Approximate values: calculated results with some random noise added.

Evaluating the transition level above valence band (+2/+1) for the complex formed by an O vacancy and a La dopant on a Hf site in ferroelectric orthorhombic hafnium oxide with approximate HSE06 gives 0.3 eV.
Within the approximate HSE06 approximation, the transition level above valence band (-1/-2) for the complex formed by a Sn dopant on a Si site and a Ga dopant on a Si site in α-quartz silica (P3221) (remark: some electrons of Ga_Si–Sn_Si(-2) may be the host's own) takes the value 7.00 eV.
For the complex formed by a Zr vacancy and a Si dopant on a Hf site in ordered Hf0.5Zr0.5O2 (Pc, an ordered alloy) (remark: the host may rearrange around Si_Hf–v_Zr(-1); Si_Hf–v_Zr(-4) may not be converged; Si_Hf–v_Zr can rearrange into a lower defect), approximate HSE06 gives the transition level above valence band (-1/-4) as 1.69 eV.
Approximate HSE06 transition level above valence band (+1/0) for Ga on As's site next to In on Ga's site in zinc-blende GaAs (F-43m): 0.5 eV.
System: N on O's site next to Ti on Hf's site in HfZrO4 (Pc, an ordered alloy); functional: approximate r²SCAN; transition level above valence band (+1/-1): about 1.2 eV.
If you need the transition level above valence band (-1/-4) for the complex formed by a Si vacancy and a Hf dopant on a Si site in low quartz (silica) (remark: the host may rearrange around Hf_Si–v_Si(-1); Hf_Si–v_Si(-4) can rearrange into a lower defect; Hf_Si–v_Si(-4) has rearranged away from the named sites; Hf_Si–v_Si(-4) may not be converged; Hf_Si–v_Si can rearrange into a lower defect), approximate PBE0 gives 6.61 eV.
[approximate PBE0] The transition level above valence band (+1/0) for the complex formed by an O vacancy and a Hf dopant on an Al site in α-alumina is about 5.37 eV.
Based on approximate r²SCAN, the transition level above valence band (0/-1) for the complex formed by the N interstitial and a Sn dopant on a Hf site in monoclinic hafnium oxide is estimated at 1.42 eV.
Checked the approximate HSE06 transition level above valence band (+3/+1) for S on C's site next to interstitial F in 4H-SiC (P63mc) and got -0.2 eV.
For the complex formed by a native N interstitial and a Sc dopant on a Ga site in alpha-gallium nitride, the transition level above valence band (+2/+1) expected from approximate HSE06 is about 1.09 eV.
For the transition level above valence band (-1/-2) of Ti on Al's site next to interstitial H in alpha-Al2O3 (R-3c), approximate r²SCAN yields about 6.56 eV.
Note that the approximate HSE06 transition level above valence band (+1/0) for a vacancy of Si next to interstitial Li in diamond cubic Si (Fd-3m) (remark: the atom fills the vacancy) is about -0.06 eV.
The approximate HSE06 number for the transition level above valence band (+2/0) of the complex formed by the H interstitial and a Sn dopant on an In site in IGZO (P2/m, an ordered alloy) (remark: at or just beyond a band edge in HSE06) is about 3.1 eV.
